Approximate values from a learned model for possibly hypothetical materials (not first-principles results):

Cu6 Fe2 Rh4 Ti3 Y9 in P4̄2m by ML-r²SCAN → resistivity at 300 K 82 μΩ cm
amorphous Ti66Ta25Al9 oxide by ML-r2SCAN with HSE06's shift (remark: a learned potential made the glass; this method failed a lab check) → predicted Tauc gap 4.15 eV
Li2MgZn in F-43m, (110) surface by ML-r²SCAN → surface energy 0.77 J/m2
P6/mmm YSi₂(112̄0) deposited on F4̄3m ZnAs(100) by ML-r2SCAN+rVV10 with HSE06 band edges (remark: this method failed a lab check) → electron barrier 0.68 eV
YN in F-43m, (110) surface by ML-r²SCAN → ionization potential 3.01 eV
crystalline W₃Lu gate on a-HfO₂ by ML-r²SCAN (remark: a learned potential made the glass) → unrelaxed work of separation 3.79 J/m²
Mn3Pd12Te in P4/mmm by ML-r²SCAN → formation energy -0.32 eV/atom
YRh3W2 in Imma, (101) surface by ML-r²SCAN → surface energy 2.33 J/m2
Rh(111)–1L WSSe (Se side down) interface by ML-r2SCAN+rVV10 → unrelaxed work of separation 1.23 J/m²
Rb2CBr in Immm by ML-HSE → predicted band gap 4.37 eV
(011)-oriented Hg1 Li2 O2 surface in Immm, from the bulk band edges by ML-HSE → ionization potential 5.77 eV
Cs2 Li1 O4 V1 in I4̄ by ML-r²SCAN → mean linear thermal expansion at 300 K 21.3 ppm/K
(130)-oriented C6 Ti5 surface in Cmcm by ML-r²SCAN → work function 4.28 eV
Cd1 F6 Sn1 in Fm3̄m by ML-r2SCAN0 → formation energy -2.74 eV/atom
Cl8 Na6 Pd1 in Fm3̄m by ML-r²SCAN → bulk modulus 22.7 GPa
crystalline W₃AlN₄ gate on a-HfO₂ by ML-r²SCAN (remark: a learned potential made the glass; this method failed a lab check) → effective work function 4.20 eV